the junction between LaAl0.25Y0.75O3 and LaYO3, strained to KTaO3 (001) was studied in an ML model of a dielectric-dependent hybrid + spin-orbit coupling (remark: this method failed a lab check), where its conduction band offset ΔE_c (positive if lower in LaAl0.25Y0.75O3) equals 0.11 eV.
β-Al1.25Ga0.75O3/β-Al1.5In0.5O3 on β-In0.25Ga1.75O3(−201) was studied in an ML model of a dielectric-dependent hybrid + spin-orbit coupling (remark: this method failed a lab check), where its conduction band offset ΔE_c (positive if lower in β-Al1.25Ga0.75O3) equals 0.06 eV.
KTa0.25Nb0.75O3/NaSbO3 on PbTiO3(001) was studied in an ML model of a dielectric-dependent hybrid + spin-orbit coupling (remark: this method failed a lab check), where its conduction band offset ΔE_c (positive if lower in KTa0.25Nb0.75O3) equals -0.63 eV.
the junction between KTa0.25Sb0.75O3 and LaAl0.75Y0.25O3, strained to La0.5Bi0.5Al0.75Sc0.25O3 (001) was studied in an ML model of a dielectric-dependent hybrid + spin-orbit coupling (remark: this method failed a lab check), where its conduction band offset ΔE_c (positive if lower in KTa0.25Sb0.75O3) equals 3.24 eV.
LaAl0.5Sc0.5O3/PbTiO3 on KNbO3(001) was studied in an ML model of a dielectric-dependent hybrid + spin-orbit coupling (remark: this method failed a lab check), where its conduction band offset ΔE_c (positive if lower in LaAl0.5Sc0.5O3) equals -2.81 eV.
SrZr0.5Sn0.5O3/LaScO3 on GdScO3(001) was studied in an ML model of a dielectric-dependent hybrid + spin-orbit coupling (remark: this method failed a lab check), where its conduction band offset ΔE_c (positive if lower in SrZr0.5Sn0.5O3) equals 0.10 eV.
Within an ML model of a dielectric-dependent hybrid + spin-orbit coupling, the junction between β-(In0.25Ga0.75)2O3 and β-(Al0.375Ga0.625)2O3, strained to β-Ga2O3 (001) (remark: this method failed a lab check) is found to have a conduction band offset ΔE_c (positive if lower in β-In0.5Ga1.5O3) of 0.96 eV.
the junction between KNb0.25Sb0.75O3 and BaSnO3, strained to SrZr0.75Ti0.25O3 (001) was studied in an ML model of a dielectric-dependent hybrid + spin-orbit coupling (remark: this method failed a lab check), where its conduction band offset ΔE_c (positive if lower in KNb0.25Sb0.75O3) equals 0.54 eV.
Within an ML model of a dielectric-dependent hybrid + spin-orbit coupling, the junction between β-Al0.5In0.25Ga1.25O3 and β-Al1.5In0.25Ga0.25O3, strained to β-Ga2O3 (001) (remark: this method failed a lab check) is found to have a conduction band offset ΔE_c (positive if lower in β-Al0.5In0.25Ga1.25O3) of 0.67 eV.
the junction between K0.5Ag0.5NbO3 and SrHfO3, strained to K0.5Na0.5TaO3 (001) was studied in an ML model of a dielectric-dependent hybrid + spin-orbit coupling (remark: this method failed a lab check), where its conduction band offset ΔE_c (positive if lower in K0.5Ag0.5NbO3) equals 2.93 eV.
Within an ML model of a dielectric-dependent hybrid + spin-orbit coupling, the junction between BaZr0.75Ti0.25O3 and Ba0.5Pb0.5SnO3, strained to BaSnO3 (001) (remark: this method failed a lab check) is found to have a conduction band offset ΔE_c (positive if lower in BaZr0.75Ti0.25O3) of -1.26 eV.
Within an ML model of a dielectric-dependent hybrid + spin-orbit coupling, AgTa0.75Sb0.25O3/AgTaO3 on SrZr0.5Ti0.5O3(001) (remark: this method failed a lab check) is found to have a conduction band offset ΔE_c (positive if lower in AgTa0.75Sb0.25O3) of 0.04 eV.